{"formula": "CaGe2Ir2", "sg": "#129", "xc": "ML-r²SCAN", "ħω_p (intraband, unscreened) [eV]": 4.01}
{"formula": "Au3BaZr2", "sg": "#63", "xc": "ML-r²SCAN", "ε″(633 nm)": 15.4}
{"formula": "BaSi2Ni3O8", "sg": "Pbca", "xc": "ML-r²SCAN", "F_vib(200 K) [meV/atom]": 68.4}
{"formula": "CeMg3Ti4Zn12", "sg": "#40", "xc": "ML-r2SCAN+U", "energy of the next same-spin conduction band above the lowest conduction band [eV]": 0.07}
{"formula": "BaIn3Ru4", "sg": "#139", "xc": "ML-r²SCAN", "Debye-averaged speed of sound [km s⁻¹]": 2.26}
{"formula": "B2KNbO6", "sg": "#31", "xc": "ML-r2SCAN shifted to the HSE06 gap", "direct-transition absorption coefficient α(589 nm) [per μm]": 0.0}
{"formula": "Y6Co2Al", "sg": "Immm", "xc": "ML-r²SCAN", "spin polarization ratio at the Fermi level [%]": -3}
{"formula": "GaHgInS4", "sg": "#82", "xc": "ML-r²SCAN", "density-of-states mass of conduction electrons [m0]": 0.192}
{"formula": "GeSe3V", "sg": "#11", "xc": "ML-r2SCAN+rVV10", "Debye-averaged speed of sound [km s⁻¹]": 2.21}
{"formula": "Li2MgSiO4", "sg": "Pc", "xc": "ML-r2SCAN + SOC", "spin splitting of the valence band [meV]": 0.02}
{"formula": "Be2O10P3Rb", "sg": "#15", "xc": "ML-r2SCAN shifted to the HSE06 gap", "estimated absorption onset energy minus bandgap [eV]": 0.986}
{"formula": "C14H11IN2O4S", "sg": "#4", "xc": "ML-r2SCAN + SOC", "spin splitting of the valence band [meV]": 1.55}
{"formula": "O2Pd", "sg": "#29", "xc": "ML-r²SCAN", "maximum longitudinal g coefficient [mV m/N]": 15}
{"formula": "Ge6H31C27O9", "sg": "P-1", "xc": "ML-HSE", "estimated smallest direct gap [eV]": 3.33}
{"formula": "Im-3m Nb(110)/Pmc21 InGaN2(010) [wurtzite (10-10)] interface", "xc": "ML-r2SCAN+rVV10 with HSE06 band edges", "remark": "this method failed a lab check", "barrier height ΦBp [eV]": 1.69}
{"formula": "CGeHf3", "sg": "#63", "xc": "ML-GGA-PBEsol", "density of states at the Fermi level [per eV per atom]": 0.505}
{"formula": "Cu2La4Mo6OsSi3", "sg": "#164", "xc": "ML-r²SCAN", "ε″(633 nm)": 26.2}
{"formula": "LiAl(BH4)4", "sg": "P-42m", "xc": "ML-r2SCAN+rVV10 and r2SCAN", "frequency of the strongest IR mode [cm-1]": 2199}
{"formula": "Ac2CaGe2Se7", "sg": "#146", "xc": "ML-r2SCAN+rVV10 and r2SCAN", "electron polaron stabilization energy [meV]": 37}
{"formula": "Ag5Ge2Te7", "sg": "#9", "xc": "ML-r2SCAN+rVV10", "Fermi-level DOS including spin-orbit effects [per eV per atom]": 0.379}
{"formula": "Ag2CeHf2LaZn6", "sg": "#6", "xc": "ML-r²SCAN", "elastic constant C12 [GPa]": 64}
{"formula": "LaNiPRhSb", "sg": "#13", "xc": "ML-r²SCAN", "elastic constant C44 [GPa]": 64.8}
{"formula": "Rb3Ce2USe6", "sg": "C2/m", "xc": "ML-r2SCAN+rVV10 shifted to the HSE06 gap", "estimated absorption onset energy minus bandgap [eV]": 0.017}
{"formula": "Hf3Mn2Ru", "sg": "P4/mmm", "xc": "ML-r²SCAN", "calculated density [g/cm3]": 12.5}